Output of a DFT surrogate for known or invented materials (not calculations):

With ML-r²SCAN+rVV10, we obtain for the Al_In–In_Al double antisite in rhombohedral ordered Al0.8In0.2Sb0.5As0.5 (space group R3m) (charge: 0) a defect formation energy E_form of a closely spaced antisite pair of -0.2 eV.